Estimated by a model fitted to DFT

{"formula": "silicon", "case": "I_Si substitution paired with Sn in place of one Si atom", "xc": "estimated HSE06", "Fermi-level-dependent binding energy at mid-gap [eV]": 0.24}
{"formula": "4H-SiC", "case": "Ga replacing C next to vanadium replacing C", "xc": "ML-HSE06 hybrid DFT", "pair binding energy (isolated defects minus complex) for Ga(C)′ + vanadium(C)• ⇌ (Ga(C)-vanadium(C))× [eV]": 0.79}
{"formula": "sapphire (Al2O3)", "case": "interstitial Cu atom adjacent to the Cr_i defect", "xc": "ML-estimated HSE06", "neutral-state association energy [eV]": 1.74}
{"formula": "wurtzite AlN", "case": "Y at a site normally held by Al and the O interstitial on neighbouring sites", "xc": "estimated HSE06", "binding energy of the 0 complex [eV]": 0.57}
{"formula": "quartz (SiO2)", "sg": "P3221", "case": "V_O-F_i complex", "xc": "ML-estimated HSE06", "defect-pair binding energy for v_O(+2) + F_i(-1) → v_O–F_i(+1) [eV]": 4.79}
{"formula": "beta-Ga2O3", "sg": "C2/m", "case": "S substituting for O and the Co interstitial side by side", "xc": "estimated HSE06", "neutral complex dissociation energy [eV]": -0.05}
{"formula": "monoclinic HfO2", "case": "tungsten substituting for hafnium paired with a C_i interstitial", "xc": "surrogate HSE06", "defect-pair binding energy for W_Hf(-1) + C_i(-3) → W_Hf–C_i(-4) [eV]": 0.73}
{"formula": "wurtzite GaN", "sg": "P63mc", "case": "complex of an extra, interstitial H atom and a K atom at an interstitial site", "xc": "estimated HSE06", "binding energy at E_F = mid-gap [eV]": -0.13}